Estimated by a model fitted to DFT

| Compound | Symmetry | System | Functional | Remark | Result |
|---|---|---|---|---|---|
| rhombohedral AlLaO3 | R-3c, rhombohedral | nearest-neighbor Sn(La)–Zn(La) pair | ML-HSE | shallow levels aren't counted | transition level above valence band (+1/0) 0.49 eV |
| baddeleyite (ZrO2) | - | nearest-neighbor P(Zr)–Ti(Zr) pair | ML-estimated HSE | shallow levels aren't counted | transition level above valence band (+2/+1) 0.46 eV |
| 4H-SiC | - | complex formed by a vanadium-for-silicon substitution and a vanadium-for-silicon substitution | surrogate HSE | shallow levels aren't counted | transition level above valence band (0/-1) 2.03 eV |
| wurtzite AlN | P63mc, hexagonal | nearest-neighbor Sn(Al)–Zr(Al) pair | ML-HSE | shallow levels aren't counted | transition level above valence band (-1/-2) 5.36 eV |
| m-HfO2 | - | nearest-neighbor Hf(O)–O(i) pair | ML-predicted HSE | shallow levels aren't counted | transition level above valence band (+4/+2) 2.53 eV |
| diamond cubic Si | Fd-3m | interstitial Mn next to interstitial Na | ML-HSE | shallow levels aren't counted | transition level above valence band (+2/+1) 0.65 eV |
| corundum (Al2O3) | - | nearest-neighbor Ta(Al)–F(i) pair | ML-estimated HSE | shallow levels aren't counted | transition level above valence band (+2/+1) 0.68 eV |
| cubic CaF2 | Fm-3m, cubic | nearest-neighbor C(F)–Mo(Ca) pair | surrogate HSE | shallow levels aren't counted | transition level above valence band (+3/+2) 3.22 eV |
| tetragonal ZrSiO4 | I41/amd, tetragonal | nearest-neighbor B(Si)–Ta(Zr) pair | ML-HSE | shallow levels aren't counted | transition level above valence band (0/-1) 5.47 eV |
| monoclinic ordered Hf0.5Zr0.5O2 | Pc, monoclinic | nearest-neighbor Na(Hf)–F(i) pair, an ordered alloy | ML-HSE | shallow levels aren't counted | transition level above valence band (-1/-2) 1.37 eV |
| wurtzite ZnO | - | nearest-neighbor Mo(Zn)–Na(i) pair | surrogate HSE | shallow levels aren't counted | transition level above valence band (+3/+2) 1.37 eV |
| hexagonal La2O3 | - | nearest-neighbor F(O)–C(i) pair | ML-HSE | shallow levels aren't counted | transition level above valence band (+1/-1) 3.38 eV |
| zinc-blende GaAs | - | nearest-neighbor Sb(Ga)–Te(As) pair | surrogate HSE | shallow levels aren't counted | transition level above valence band (+3/+1) 0.96 eV |
| β-Si3N4 | P63/m | As on Si's site next to In on Si's site | estimated HSE | shallow levels aren't counted | transition level above valence band (0/-2) 4.01 eV |
| bixbyite In2O3 | Ia-3, cubic | nearest-neighbor Ca(In)–Hf(In) pair | ML-HSE | shallow levels aren't counted | transition level above valence band (+1/0) 0.32 eV |
| bixbyite Y2O3 | - | nearest-neighbor Al(Y)–Ni(Y) pair | surrogate HSE | shallow levels aren't counted | transition level above valence band (-1/-2) 4.53 eV |
| beta-Ga2O3 | C2/m | Mo on Ga's site next to Re on Ga's site | ML-HSE | shallow levels aren't counted | transition level above valence band (+3/+2) 2.04 eV |
| anatase TiO2 | I41/amd, tetragonal | nearest-neighbor Ca(Ti)–Ta(Ti) pair | ML-HSE | shallow levels aren't counted | transition level above valence band (+3/+2) 0.59 eV |
| monoclinic ZnGaInO4 | P2/m, monoclinic | nearest-neighbor Sc(In)–Fe(i) pair, an ordered alloy | ML-predicted HSE | shallow levels aren't counted | transition level above valence band (+3/+2) 0.78 eV |
| alpha-quartz SiO2 | - | nearest-neighbor Hf(Si)–P(O) pair | ML-predicted HSE | shallow levels aren't counted | transition level above valence band (+4/+3) 0.49 eV |
| Si2N2O | Cmc21 | Cu on Si's site next to W on Si's site | ML-predicted HSE | shallow levels aren't counted | transition level above valence band (-2/-3) 4.9 eV |
| hafnon (HfSiO4) | - | complex formed by antisite silicon on the oxygen sublattice and an interstitial vanadium atom | estimated HSE | shallow levels aren't counted | transition level above valence band (+1/0) 4 eV |
| bromellite (BeO) | - | nearest-neighbor C(O)–Na(i) pair | estimated HSE | shallow levels aren't counted | transition level above valence band (+4/+3) 0.93 eV |
| diamond-cubic Ge | Fd-3m, cubic | nearest-neighbor Y(Ge)–Zn(Ge) pair | ML-estimated HSE | shallow levels aren't counted | transition level above valence band (-1/-2) 0.35 eV |
| zinc-blende AlAs | F-43m | Se on As's site next to interstitial H | ML-HSE | shallow levels aren't counted | transition level above valence band (+2/0) 0.45 eV |